Surrogate-model predictions

{"formula": "C2/c BiO2(111) on Fm-3m NaCl(100)", "xc": "surrogate r2SCAN+rVV10", "work of separation [J/m²]": 0.41}
{"formula": "cubic Rb2PbCl6(110)/cubic SrF2(110) stack", "xc": "surrogate r2SCAN+rVV10", "work of separation [J/m²]": 0.19}
{"formula": "La(111) in contact with Ni2B(112)", "xc": "surrogate r2SCAN+rVV10", "remark": "this method has passed no lab check, and failed one on pairs that react", "work of separation [J/m²]": 3.6}
{"formula": "body-centered cubic Nb(110)/monoclinic NdPO4(001) stack", "xc": "surrogate r2SCAN+rVV10", "remark": "this method failed a lab check: work of separation", "work of separation [J/m²]": 1.57}
{"formula": "P-6m2 WN(0001) on F-43m SiC(110)", "xc": "surrogate r2SCAN+rVV10", "remark": "this method failed a lab check: work of separation", "work of separation [J/m²]": 4.51}
{"formula": "cubic ScPdSb(110)/cubic pyrochlore Ca2Nb2O7(110) stack", "xc": "surrogate r2SCAN+rVV10", "work of separation [J/m²]": 0.96}
{"formula": "matlockite-type BaHBr(001)/cubic BeS(100) stack", "xc": "surrogate r2SCAN+rVV10", "work of separation [J/m²]": 0.25}
{"formula": "tetragonal PdHg(101)/cubic TaN(100) stack", "xc": "surrogate r2SCAN+rVV10", "work of separation [J/m²]": 1.96}
{"formula": "Fm-3m Pt(100) on Fm-3m Co2FeGa(111)", "xc": "surrogate r2SCAN+rVV10", "work of separation [J/m²]": 4.92}
{"formula": "P213 PtAl(100) on P6/mmm HfB2(10-11)", "xc": "surrogate r2SCAN+rVV10", "work of separation [J/m²]": 3.02}
{"formula": "tetragonal CoPt(100)/cubic BaSnO3(100) stack", "xc": "surrogate r2SCAN+rVV10", "remark": "this method failed a lab check: work of separation", "work of separation [J/m²]": 2.22}
{"formula": "TaN(11-20) [P-6m2]/orthorhombic SrCO3(001) stack", "xc": "surrogate r2SCAN+rVV10", "remark": "this method failed a lab check: work of separation", "work of separation [J/m²]": 1.73}
{"formula": "hexagonal Ru(10-11)/hexagonal Ta5N6(10-10) stack", "xc": "surrogate r2SCAN+rVV10", "work of separation [J/m²]": 5.04}
{"formula": "rutile-type IrO2(100)/cubic ZnSe2(110) stack", "xc": "surrogate r2SCAN+rVV10", "remark": "this method failed a lab check: work of separation", "work of separation [J/m²]": 1.59}
{"formula": "tetragonal Cr5B3(001)/tetragonal Ta2Se(001) stack", "xc": "surrogate r2SCAN+rVV10", "work of separation [J/m²]": 2.54}
{"formula": "P6/mmm La10Si8O3(10-10) on P63/mmc Re(10-10)", "xc": "surrogate r2SCAN+rVV10", "work of separation [J/m²]": 3.51}
{"formula": "hexagonal MoC(11-20)/orthorhombic InS(010) stack", "xc": "surrogate r2SCAN+rVV10", "remark": "this method failed a lab check: work of separation", "work of separation [J/m²]": 2.29}
{"formula": "Fm-3m ThN(111) on Im-3m Cs(110)", "xc": "surrogate r2SCAN+rVV10", "work of separation [J/m²]": 0.8}
{"formula": "R-3 NiTiO3(0001) on P41212 TeO2(101)", "xc": "surrogate r2SCAN+rVV10", "work of separation [J/m²]": 1.34}
{"formula": "tetragonal Pt2Si(100)/tetragonal NbPd3(001) stack", "xc": "surrogate r2SCAN+rVV10", "work of separation [J/m²]": 4}
{"formula": "hexagonal Ti2InN(10-10)/orthorhombic Ni2Si(001) stack", "xc": "surrogate r2SCAN+rVV10", "work of separation [J/m²]": 2.56}
{"formula": "F-43m SiGe(110) on Pbam Bi2Al4O9(010)", "xc": "surrogate r2SCAN+rVV10", "work of separation [J/m²]": 0.96}
{"formula": "C2 Ni5Ge3(100) on Fm-3m KCl(110)", "xc": "surrogate r2SCAN+rVV10", "remark": "this method failed a lab check: work of separation", "work of separation [J/m²]": 0.57}
{"formula": "hexagonal Mg(0001)/cubic Mg2Sn(110) stack", "xc": "surrogate r2SCAN+rVV10", "remark": "this method failed a lab check: work of separation", "work of separation [J/m²]": 1.02}
{"formula": "tetragonal V8N(100)/cubic GaAs(100) stack", "xc": "surrogate r2SCAN+rVV10", "remark": "this method failed a lab check: work of separation", "work of separation [J/m²]": 3.27}
{"formula": "Ir(111) in contact with ZrN(110)", "xc": "surrogate r2SCAN+rVV10", "remark": "this method has passed no lab check, and failed one on pairs that react", "work of separation [J/m²]": 3.93}
{"formula": "perovskite Ti3AlN(110)/monoclinic Ga2O3(100) stack", "xc": "surrogate r2SCAN+rVV10", "remark": "this method failed a lab check: work of separation", "work of separation [J/m²]": 2.53}
{"formula": "rhombohedral B6P(01-12)/rhombohedral double perovskite Ba2BiSbO6(0001) stack", "xc": "surrogate r2SCAN+rVV10", "work of separation [J/m²]": 1.44}
{"formula": "cubic Mo3Ga(110)/half-Heusler TaRuSb(110) stack", "xc": "surrogate r2SCAN+rVV10", "remark": "this method failed a lab check: work of separation", "work of separation [J/m²]": 3.8}
{"formula": "L12 Ni3Si(110)/cubic LaMg2(110) stack", "xc": "surrogate r2SCAN+rVV10", "work of separation [J/m²]": 3.64}
{"formula": "hexagonal SrAg5(0001)/pyroxene-type BiGaO3(010) stack", "xc": "surrogate r2SCAN+rVV10", "remark": "this method failed a lab check: work of separation", "work of separation [J/m²]": 1.49}
{"formula": "B32 LiGa(100)/tetragonal NbAs(001) stack", "xc": "surrogate r2SCAN+rVV10", "work of separation [J/m²]": 2.76}